Estimates, from a fitted model

# ML-estimated band gap [eV]; ML-estimated atomic volume [Å³]
RbEr(TeO3)2 = 3.6, 17.79
Ba3Sb2 = 0.8, 42.0
Ba0.3Sr2.7Se3ClO8 = 4.5, 16.85
EuCoO3 = 1.3, 10.76
La3CuP0.03Ge0.97Se7 = 1.9, 25.3
LiNa3Si3O8 = 6.8, 12.29
AgGeS2 (P-1, #2) = 2.2, 21.4
Yb0.96Er0.04BrO = 3.3, 19.80
Zn2.73Ga0.135Al0.045N2 = 1.8, 11.81
Sr2ReO4 = 1.0, 13.91
SiSrS3 = 4.0, 23.8
Ti0.75Ge0.25O2 = 3.2, 10.58
Ag2Mo2S2O11 = 3.1, 13.76
Bi2Te2.85Se0.15 = 0.19, 33.5
Ag3SBr0.4I0.6 = 1.0, 22.9
Na2CoP2H16S6O8 (C2/c, #15) = 3.3, 12.03